ordered HgTe0.6Se0.4 (space group Pmmn) by ML-r2SCAN+rVV10 → estimated VBM–CBM gap 0.0 eV
F11NaPdZr2 (space group C2/m) by ML-r²SCAN → r2SCAN-calculated ε_inf 2.4
Au3BaPSb2 (space group C2) by ML-PBEsol → ΔHf -0.4 eV per atom
GaAs0.1875P0.8125/Al0.1875Ga0.8125As on a (001) In0.4375Ga0.5625P substrate by ML-HSE06 with spin–orbit coupling (remark: this method failed a lab check) → ΔEc (Al0.1875Ga0.8125As relative to GaAs0.1875P0.8125) 0.0 eV
FePtSb2Te2 (space group P21) by ML-r²SCAN → electronic dielectric constant 26
CH4VO(PO4)·H2O (space group P2_1) by ML-r2SCAN+U+rVV10 (remark: without LO-TO splitting) → top zone-centre optical mode 3674 cm-1
a-Te0.38Ge0.32Sb0.19S0.11 by ML-r2SCAN+rVV10 (remark: a learned potential made the glass) → energy of formation 0.0 eV per atom
β-Ga2O3/β-In0.5Ga1.5O3 on a (010) β-AlGaO3 substrate by an ML model of a dielectric-dependent hybrid with spin–orbit coupling (remark: this method failed a lab check) → ΔEv (β-Ga2O3 relative to β-In0.5Ga1.5O3) -0.1 eV
fcc Rh(110) deposited on orthorhombic LiC(101) by ML-r2SCAN+rVV10 with HSE06 band edges (remark: this method failed a lab check) → electron Schottky barrier 0.9 eV
B3Ba3NO10 (space group Pnma) by ML-r²SCAN → mh* 8 m₀
Au4La5Sn2Sr5Zn4 (space group P4/mmm) by ML-r²SCAN → estimated VBM–CBM gap 0.0 eV
HfNi2Si2 on CdZnTe2(001) by ML-r²SCAN → interfacial energy 1.1 J m-2
tetrapotassium divanadate (K4V2O7) (space group Pmma) by ML-r²SCAN (remark: without LO-TO splitting) → top zone-centre optical mode 950 cm-1
RuO2 on AlGaN2(000-1) by ML-r2SCAN with HSE06 band edges (remark: this method failed a lab check) → electron Schottky barrier 3.1 eV
O5Sn3 (space group P2/c) by ML-r2SCAN+U → electron band mass 0.5 m₀
amorphous silicon aluminum tantalum oxynitride (Al/(Si+Al+Ta) = 0.19, Ta/(Si+Al+Ta) = 0.05, N/(N+O) = 0.16) by ML-r²SCAN (remark: a learned potential made the glass) → estimated band gap including tail states 3.4 eV
molybdenum containing dissolved vanadium at 750 kelvin by ML-r²SCAN → ΔG_seg at grain boundaries 0.0 eV
Mg2OI2 (space group P-3c1), (0001) surface by ML-r2SCAN+rVV10 → surface energy 0.1 J m-2
Co0.69P0.18Ta0.13 amorphous alloy by ML-r²SCAN (remark: a learned potential made the glass) → energy of formation -0.2 eV per atom
orthorhombic Y4C5(010) on top of fcc Cu(110), fit 2 by ML-r2SCAN+rVV10 (remark: this method failed a lab check) → interfacial work of separation 2.8 J m-2
a-Hf0.69Sc0.31O1.84 by ML-r2SCAN+rVV10 (remark: a learned potential made the glass) → Young's modulus 147 GPa
Sr2TmRuO6 (space group P2/m) by ML-r2SCAN and HSE06 → static dielectric constant ε0 23
TaSi2 on c-BN(001) by ML-r2SCAN with HSE06 band edges (remark: this method failed a lab check) → electron Schottky barrier 2.9 eV
Pmmm KAuO2(010) on P42/mnm SnO2(100) by ML-r2SCAN+rVV10 (remark: this method failed a lab check) → interfacial work of separation 0.4 J m-2